Machine-learning estimates, not calculations

1. gallium(III) nitride (GaN), La–Li defect pair (La_{Ga}–Li_{Ga}): ML-HSE06 binding energy (positive if they attract) (La_Ga(0) + Li_Ga(0) → La_Ga–Li_Ga(0)) 0.93 eV
2. monoclinic HfO2 in P21/c, Na on Hf's site next to Ti on Hf's site: estimated HSE06 (remark: shallow levels aren't counted) transition level above valence band (+1/0) 0.62 eV
3. beta-Ga2O3 in C2/m, interstitial Cu next to interstitial H: surrogate HSE06 binding energy (positive if they attract) (Cu_i(+1) + H_i(+1) → Cu_i–H_i(+2)) -0.15 eV
4. monoclinic zirconium oxide (ZrO2) in P2_1/c, monoclinic, Sc interstitial migration, monoclinic, charge state +1: estimated r2SCAN migration barrier 2.27 eV
5. 4H-SiC in P63mc, As on Si's site next to Sb on C's site: estimated HSE06 binding energy (positive if they attract) (As_Si(+1) + Sb_C(+1) → As_Si–Sb_C(+2)) -0.53 eV
6. aluminum nitride (AlN), Fe–vacancy defect pair (Fe_{Al}–v_{Al}): ML-predicted HSE06 binding energy (positive if they attract) (Fe_Al(0) + v_Al(-3) → Fe_Al–v_Al(-3)) 0.36 eV
7. BN in F-43m, As on N's site next to interstitial H: surrogate HSE06 (remark: shallow levels aren't counted) transition level above valence band (+1/-1) 4.03 eV
8. 2H-tungsten diselenide in P6_3/mmc, hexagonal, Ge–Zr defect pair (Ge_{W}–Zr_{W}): ML-estimated HSE06 (remark: shallow levels aren't counted) transition level above valence band (-2/-3) 1.24 eV
9. low quartz (silicon dioxide), Sr–Na defect pair (Sr_{Si}–Na_{i}): surrogate HSE06 binding energy (positive if they attract) (Sr_Si(+1) + Na_i(+1) → Sr_Si–Na_i(+2)) 0.26 eV
10. Si in Fd-3m, Lu migration by the vacancy mechanism, diamond-cubic, on Si's site, paired with a vacancy of Si, charge +3: estimated r2SCAN migration barrier 2.12 eV
11. magnesia (MgO), K–Nb defect pair (K_{Mg}–Nb_{Mg}): ML-predicted HSE06 binding energy (positive if they attract) (K_Mg(-1) + Nb_Mg(0) → K_Mg–Nb_Mg(-1)) 0.12 eV
12. CuAu-I ordered In0.5Ga0.5As, Si–Zn defect pair (Si_{Ga}–Zn_{Ga}), ordered alloy: estimated HSE06 binding energy (positive if they attract) (Si_Ga(+1) + Zn_Ga(-1) → Si_Ga–Zn_Ga(0)) 0.29 eV
13. germanium (Ge), Mg–Sn defect pair (Mg_{Ge}–Sn_{Ge}): surrogate HSE06 binding energy (positive if they attract) (between neutral defects) -0.1 eV
14. orthorhombic nickel monosilicide (NiSi) in Pnma, orthorhombic, v_{Si}-mediated Ge_{Si} diffusion, orthorhombic: estimated r2SCAN migration barrier 1.69 eV
15. orthorhombic disilicon dinitride oxide (Si2N2O) in Cmc2_1, orthorhombic, I–Na defect pair (I_{N}–Na_{i}): surrogate HSE06 (remark: shallow levels aren't counted) transition level above valence band (+3/+1) 2.68 eV
16. gallium(III) arsenide (GaAs), Te–F defect pair (Te_{As}–F_{i}): ML-HSE06 binding energy (positive if they attract) (Fermi level at the valence band's top) 0.01 eV
17. beta-Si3N4 in P63/m, Ag on Si's site next to a vacancy of Si: estimated HSE06 (remark: shallow levels aren't counted) transition level above valence band (-3/-4) 3.23 eV
18. rutile TiO2 in P42/mnm, Mo on Ti's site next to interstitial Co: ML-estimated HSE06 binding energy (positive if they attract) (Mo_Ti(+2) + Co_i(+1) → Mo_Ti–Co_i(+3)) 0.04 eV
19. cubic yttrium oxide in Ia-3, complex of a Mn substitutional on Y and a Mo substitutional on Y: ML-predicted HSE06 binding energy (positive if they attract) (Mn_Y(0) + Mo_Y(+3) → Mn_Y–Mo_Y(+3)) 0.47 eV
20. cadmium telluride (CdTe), Br–In defect pair (Br_{Te}–In_{Cd}): estimated HSE06 binding energy (positive if they attract) (between neutral defects) 0.06 eV
21. rutile SnO2 in P42/mnm, Sc on Sn's site next to Zn on Sn's site: ML-HSE06 binding energy (positive if they attract) (Fermi level at the valence band's top) 0.79 eV
22. alpha-Al2O3 in R-3c, S on O's site next to Sn on Al's site: ML-HSE06 binding energy (positive if they attract) (between neutral defects) 0.52 eV
23. monoclinic ordered Hf0.5Zr0.5O2 in Pc, monoclinic, F–P defect pair (F_{O}–P_{Zr}), ordered alloy: ML-estimated HSE06 binding energy (positive if they attract) (between neutral defects) 1.86 eV
24. zinc-blende Si0.5Ge0.5, O–Cu defect pair (O_{Si}–Cu_{i}), ordered alloy: estimated HSE06 (remark: shallow levels aren't counted) transition level above valence band (+1/0) 0.61 eV
25. diamond (carbon), Al–Li defect pair (Al_{C}–Li_{i}): ML-estimated HSE06 binding energy (positive if they attract) (Al_C(-1) + Li_i(+1) → Al_C–Li_i(0)) 1.92 eV
26. rutile GeO2 in P42/mnm, N on O's site next to interstitial Ni: ML-HSE06 (remark: shallow levels aren't counted) transition level above valence band (+2/+1) 0.95 eV
27. monoclinic IGZO (InGaZnO4) in P2/m, monoclinic, O–vacancy defect pair (O_{In}–v_{Zn}), ordered alloy: ML-HSE06 binding energy (positive if they attract) (O_In(+1) + v_Zn(+1) → O_In–v_Zn(+2)) 0.5 eV